Estimates from a network trained on simulations for possibly hypothetical materials (not first-principles results).

Compound	Symmetry	Case	Functional	Remark	Result
ZnMo2O7	P21	Pt on Mo's site	ML-DD-RSH-CAM	further charges may be stable	acceptor level (−/0) above E<sub>v</sub> 4.08 eV
BaCaZnGe<sub>2</sub>Si	Fmmm, #69	-	ML-DFT-r2SCAN	-	ω<sub>p</sub> 2.56 eV
(0 1 0)-oriented RbNaCu<sub>2</sub>I<sub>4</sub> surface	I222, #23	-	ML-r2SCAN+rVV10	-	surface energy 0.15 J/m²
(1 3 0)-oriented Nb<sub>5</sub>MoTe<sub>4</sub> surface	Cmmm, #65	-	ML-r2SCAN+rVV10	-	work function φ 3.97 eV
crystalline MoNb on amorphous HfO2 with 4.5 O/nm² between them	-	-	ML-DFT-r2SCAN	a learned potential made the glass; this method failed a lab check	metal gate effective work function 4.12 eV
glassy silicon aluminum scandium oxide (Al/(Si+Al+Sc) = 0.37, Sc/(Si+Al+Sc) = 0.05)	-	-	ML-DFT-r2SCAN	a learned potential made the glass	predicted band gap including tail states 4.45 eV
Rb2PrSe2Br	P-3m1	-	ML-r2SCAN+rVV10	4f levels left out	predicted band-gap energy 2.50 eV
La<sub>4</sub>Ta<sub>3</sub>VO<sub>16</sub>	P-4, #81	-	ML-DFT-r2SCAN	-	high-frequency dielectric constant ε<sub>∞</sub> (r2SCAN) 4.41
Ba4NiPd	P2/m	-	ML-r2SCAN+rVV10	-	shear modulus 6.2 GPa
amorphous Si20Ge22S51Te7	-	-	ML-DFT-r2SCAN	a learned potential made the glass	static dielectric constant ε<sub>0</sub> 8.9
Ag2ZnSiS4	I-4	Ag and Zn on each other's sites, charge: 0	ML-DFT-r2SCAN	-	antisite pair formation energy (nearby sites) 0.52 eV
CsSr<sub>3</sub>TaSiP<sub>6</sub>	C2/c, #15	-	ML-r2SCAN+rVV10	-	direction-averaged phonon thermal conductivity of the isotopically pure crystal at 300 K from the Boltzmann transport equation with r2SCAN 1.32 W/m·K
C<sub>10</sub>H<sub>23</sub>NO<sub>4</sub>	P-1, #2	-	ML-r2SCAN+rVV10	-	hole effective mass 13.6 m₀
(0 3 1)-oriented Sc<sub>3</sub>Te surface	Pnma, #62	-	ML-DFT-r2SCAN	-	work function φ 3.34 eV
Sr<sub>2</sub>Rh<sub>3</sub>PtAs<sub>4</sub>	P-4m2, #115	-	ML-DFT-r2SCAN	-	ω<sub>p</sub> 3.93 eV
α-FeSi<sub>2</sub>/ZnTe(001) interface	-	-	ML-DFT-r2SCAN	-	interface energy per unit area 1.83 J/m²
BaRh(BO<sub>3</sub>)<sub>2</sub>	R-3, #148	-	ML-DFT-r2SCAN	-	hole effective mass 4.1 m₀
Ir	Fm-3m	dilute Ba solute	ML-DFT-r2SCAN	-	solution energy relative to the elemental solute 5.51 eV
CsNaPb<sub>2</sub>	Pmma, #51	temperature: 300	ML-r2SCAN+rVV10	-	direction-averaged phonon thermal conductivity of the isotopically pure crystal at 300 K from the Boltzmann transport equation with r2SCAN 0.35 W/m·K
ScAg/AlN(0001) interface	-	-	ML-r2SCAN with HSE06 band edges	this method failed a lab check	φ<sub>Bn</sub> 2.94 eV
Al0.875Ga0.125P0.75Sb0.25/In0.5625Ga0.4375As on Si(001)	-	-	ML-HSE06+SOC	this method failed a lab check	band offset CBM(In<sub>0.5625</sub>Ga<sub>0.4375</sub>As) − CBM(Al<sub>0.875</sub>Ga<sub>0.125</sub>P<sub>0.75</sub>Sb<sub>0.25</sub>) -0.14 eV
TaCuGe	Pnma, #62	-	ML-DFT-r2SCAN	-	resistivity ρ at 300 K 32.3 μΩ cm
amorphous Co42B26Fe25Mo7	-	-	ML-DFT-r2SCAN	a learned potential made the glass	density 8.02 g/cc
RaCdSiTe<sub>4</sub>	Ama2, #40	-	ML-DFT-HSE06	-	predicted band-gap energy 1.79 eV
Re	P63/mmc	dilute Sb solute	ML-DFT-r2SCAN	-	solution energy relative to the elemental solute 1.67 eV
Y4Sc3Pd	P4/mmm	-	ML-DFT-r2SCAN	-	bulk modulus 52 GPa
ZnNiP<sub>2</sub>	P-6m2, #187	-	ML-DFT-r2SCAN	-	predicted band-gap energy 0.00 eV
TeSe	P1, #1	phosphorus substitutional on selenium	ML-r2SCAN+rVV10 with HSE06 band edges	further charges may be stable	donor level (0/+) above E<sub>v</sub> 0.13 eV
Ti<sub>3</sub>CrCo<sub>2</sub>	Cmmm, #65	-	ML-DFT-r2SCAN	-	ω<sub>p</sub> 3.56 eV
CsK<sub>2</sub>TaO<sub>4</sub>	I-4, #82	-	ML-DFT-r2SCAN	-	hole effective mass 9.4 m₀
Co<sub>3</sub>SnSi	Pmc2<sub>1</sub>, #26	-	ML-DFT-r2SCAN	-	shear modulus 78 GPa
amorphous Pb54Mg34Si12 oxide	-	-	ML-r2SCAN+rVV10	a learned potential made the glass	elastic modulus (E) 47.2 GPa